Estimates for ideal, clean interfaces

P63/mmc WS2(0001) on P4/nmm CaHBr(001) was studied in ML-r2SCAN+rVV10, where its ideal work of separation (W_sep) equals 0.22 J/m^2.
the Nb6C5(110)/Zr3AlN(010) interface was studied in ML-r2SCAN+rVV10, where its ideal work of separation (W_sep) equals 3.93 J/m^2.
Within ML-r2SCAN+rVV10, the LiO(10-12)/InGaSb2(100) [zincblende (110)] interface is found to have an ideal work of separation (W_sep) of 1.38 J/m^2.
Within ML-r2SCAN+rVV10, Pnma BaH2(100) on Fm-3m CaS(100) is found to have an ideal work of separation (W_sep) of 1.07 J/m^2.
Within ML-r2SCAN+rVV10, the Pt(110)/ScAl3(111) interface is found to have an ideal work of separation (W_sep) of 4.9 J/m^2.
Within ML-r2SCAN+rVV10, the LaGaO3(110)/MgF2(101) interface is found to have an ideal work of separation (W_sep) of 1.16 J/m^2.
the Gd3NbO7(100)/BaF2(110) interface was studied in ML-r2SCAN+rVV10, where its ideal work of separation (W_sep) equals 1.49 J/m^2.
the Ni3S2(21-31)/YRh2(111) interface was studied in ML-r2SCAN+rVV10, where its ideal work of separation (W_sep) equals 2.86 J/m^2.
Within ML-r2SCAN+rVV10, the K2PtCl4(001)/BAs(110) interface is found to have an ideal work of separation (W_sep) of 0.17 J/m^2.
F-43m ZnS(100) on I41/a BaWO4(112) was studied in ML-r2SCAN+rVV10, where its ideal work of separation (W_sep) equals 0.69 J/m^2.
the Rh2P(110)/PrMg(110) interface was studied in ML-r2SCAN+rVV10, where its ideal work of separation (W_sep) equals 3.48 J/m^2.
Within ML-r2SCAN+rVV10, the Na(100)/tetragonal BaTiO3(110) interface (remark: this method failed a lab check: work of separation) is found to have an ideal work of separation (W_sep) of 0.76 J/m^2.
Within ML-r2SCAN+rVV10, the HoHg(100)/tetragonal ZrO2(001) interface (remark: this method failed a lab check: work of separation) is found to have an ideal work of separation (W_sep) of 2.76 J/m^2.
Within ML-r2SCAN+rVV10, Pm-3m VRh3(100) on P4/mmm SrNb4O6(001) is found to have an ideal work of separation (W_sep) of 2.01 J/m^2.
Within ML-r2SCAN+rVV10, the Al-terminated Ta2AlC(0001)–Pb(001) interface (remark: this method has passed no lab check, and failed one on pairs that react) is found to have a separation work of 1.51 J/m^2.
Within ML-r2SCAN+rVV10, Cmcm NbB(111) on Fdd2 Y3Ge5(011) is found to have an ideal work of separation (W_sep) of 3.05 J/m^2.
Within ML-r2SCAN+rVV10, the SiC2N4(110)/Ca3AsN(100) interface is found to have an ideal work of separation (W_sep) of 0.67 J/m^2.
the Mo(110)/CuAl2(110) interface was studied in ML-r2SCAN+rVV10, where its ideal work of separation (W_sep) equals 4.04 J/m^2.
Within ML-r2SCAN+rVV10, AgMg(110) on B-ended Ta2B(001) (CuAl2 structure) (remark: this method has passed no lab check, and failed one on pairs that react) is found to have a separation work of 2.62 J/m^2.
the Ag3Sn(001)/MoC(10-10) interface was studied in ML-r2SCAN+rVV10, where its ideal work of separation (W_sep) equals 1.99 J/m^2.
Within ML-r2SCAN+rVV10, the Cu3Ge(100)/Na2PtO2(001) interface (remark: this method failed a lab check: work of separation) is found to have an ideal work of separation (W_sep) of 0.67 J/m^2.
the NaCl(110)/ZnSnF6(01-12) interface was studied in ML-r2SCAN+rVV10, where its ideal work of separation (W_sep) equals 0.6 J/m^2.
Within ML-r2SCAN+rVV10, the TiC(100)/Cs2HgO2(001) interface (remark: this method failed a lab check: work of separation) is found to have an ideal work of separation (W_sep) of 0.36 J/m^2.
the PtGe2(110)/Mg3P2(110) interface was studied in ML-r2SCAN+rVV10 (remark: this method failed a lab check: work of separation), where its ideal work of separation (W_sep) equals 1.24 J/m^2.